Estimates, from a fitted model

For each compound: ML-estimated thermal conductivity k [W m⁻¹ K⁻¹]; ML-estimated volume per atom [Å³]; ML-estimated Young's modulus [gigapascals]; ML-estimated formation enthalpy [eV/atom]
Si2.7Ge0.3N3.71O0.22 20 11.3 288 -1.26
InCu3Te7 3.6 27 45.5 -0.18
Fe0.94B0.06N 21 9.6 182 -0.22
Rb0.05Ag0.95Te2Ga 1.3 30 45.8 -0.34
Sm4Cd26Ge7Sn9 3.4 23 76 -0.21
Er0.6Lu0.4Se 13 22 92 -1.99
NaYb(WO4)2 3.3 12.3 137 -2.73
Ho3SbS7 0.8 22 83 -1.68